# ML estimates for possibly hypothetical materials (not first-principles results)

With ML-r2SCAN, we obtain for V₂₄Pt₂₁Rh₂Au₃ (C2/m) a degree of spin polarisation at the Fermi energy of 4 %. Calculations on HgBe₂SeS₂ (Cmc2₁) with ML-r2SCAN+rVV10 yield an estimated E_g (direct) of 2.35 eV. With ML-r2SCAN shifted to the HSE06 gap, we obtain for Sr3Y2Cu3Sn4O17 (R3) a zero-frequency electronic refractive index of 1.96. Calculations on the C₁₀H₁₈O₇(021) surface (P2₁) with ML-r2SCAN yield an energy of filled surface states above the top of the valence band of 0.303 eV. With ML-r2SCAN, we obtain for the Ba₂MgPd₃O₆(210) surface (Fmmm) an estimated E_gap at the surface of 0.70 eV. With ML-r2SCAN, we obtain for Cd4TeSe2S (I-42m) a maximum piezoelectric coupling k² for the thickness mode of 0.70 %. With ML-r2SCAN+rVV10, we obtain for C₂H₅FN₆PbS (P2₁/c) an estimated E_g (direct) of 3.49 eV. With ML-r2SCAN, we obtain for La₂MgAu₄Pt₃ (P4̄m2) a cohesive energy with SOC of 4.67 eV/atom.